Rough figures, taken from calculations and perturbed at random.

Approximate r2SCAN+rVV10 with HSE06 band edges puts the conduction band lineup (MoSeTe measured from WSe2) for MoSeTe on WSe2 at 0.4 eV.
The approximate r2SCAN+rVV10 prediction for the work of separation (WoS) of 2H-AgAlO2 (11-20) deposited on orthorhombic SrCaSi (101) is 2.4 J/m².
According to approximate r2SCAN, the (+2/+1) level relative to the valence band maximum for a Ge_{Ga}-Ti_{Ga} pair in beta-Ga2O3 equals about 3.0 eV.
The predicted highest transition state energy for dopant hopping for diffusion of O-site C via O vacancies in monoclinic HfO2 (P21/c, #14, net charge 0), using approximate HSE06, is 2.9 eV.
The table lists the approximate r2SCAN+rVV10 with HSE06 band edges conduction band lineup (InP measured from CuGaS2) for F-43m InP(110) on I-42d CuGaS2(110) as -0.57 eV.
Based on approximate r2SCAN+rVV10 with HSE06 band edges, the conduction band lineup (WS2 measured from WSeTe) for a bilayer with WS2 on top of WSeTe is estimated at about -0.8 eV.
System: a V_{Ge}-F_{i} pair in zinc-blende Si0.5Ge0.5 (F-43m, #216, ordered alloy phase) (remark: v_Ge–F_i(0) can rearrange into a lower defect; v_Ge–F_i can rearrange into a lower defect; v_Ge(0) can rearrange into a lower defect; F_i can rearrange into a lower defect); functional: approximate HSE06; binding energy Eb for neutral pair from neutral constituents (positive if bound): 3.0 eV.
Within approximate r2SCAN, the ΔE_seg (AlN bulk → interface) for interfacial Si occupying Al or Ga lattice sites in the AlN/GaN(0001) heterostructure (areal density 0.71 × 10¹⁴ cm⁻²) comes to -0.25 eV.
With exchange and correlation described by approximate r2SCAN+rVV10 with HSE06 band edges, the valence band lineup (CdI2 measured from Mo0.5W0.5Se2) for a bilayer with MoxW1−xSe2 (x = 0.5) on top of CdI2 (remark: this method failed a lab check: barrier for holes) is about -1.65 eV.
Within the approximate r2SCAN (VASP, unrelaxed, k points: 4) approximation, the change in n-type Schottky barrier height for Se for Si in plane 5 (site 1, with 1 Ge and 3 Si as neighbours) at a contact of amorphous Ti0.33(Si,Ge)0.67 on Si0.5Ge0.5, sample 4 takes the value -0.53 eV.
The approximate r2SCAN+rVV10 with HSE06 band edges number for the conduction band lineup (SiGe measured from Ca3VN3) of orthorhombic Ca3VN3 (001) covered by cubic SiGe (110) is about 0.0 eV.
The predicted binding energy Eb for neutral pair from neutral constituents (positive if bound) for a Mg_{Ti}-V_{O} pair in tetragonal SrTiO3 (I4/mcm, #140) (remark: sensitive to the host's soft mode; the perfect host can distort, which the reference lacks; the host may rearrange around Mg_Ti(0)), using approximate HSE06, is about 5.1 eV.
For C on O's site next to N on O's site in monoclinic HfO2 (P21/c) (remark: a level of C_O–N_O may be missing), we find the approximate HSE06 metastable (-1/-2) level's depth below the conduction band minimum to be 1.43 eV.
When Mn_{i} diffusion in monoclinic ZrO2 (P21/c, #14, doubly positive, unpaired electrons: 3) (remark: If the spin changes on the way, to 5 unpaired electrons, the barrier in r2SCAN could be as low as 2.84 eV; If the spin changes on the way, to 5 unpaired electrons, the barrier in HSE06 could be as low as 2.46 eV) is treated with approximate r2SCAN, the upper-bound migration barrier for 3D percolation is about 3.4 eV.
In this work, the work of separation (WoS) for P63/mmc BaAgP(0001) on P-3m1 AgScSe2(0001) at the approximate r2SCAN+rVV10 level is about 1.45 J/m².
The table lists the approximate r2SCAN segregation energy from bulk Ge for the Na interstitial at the interface between Ge and the Si(110) substrate (areal density 0.8 × 10¹⁴ cm⁻²) as about 0.0 eV.
The approximate r2SCAN prediction for the migration energy barrier along the [0 1 0] direction of diffusion of O-site N via O vacancies in monoclinic ZrO2 (P21/c, #14, singly negative) is 2.5 eV.
The approximate HSE06 functional places the binding energy Eb for neutral pair from neutral constituents (positive if bound) for a P_{N}-Si_{Ga} pair in GaN at 0.31 eV.
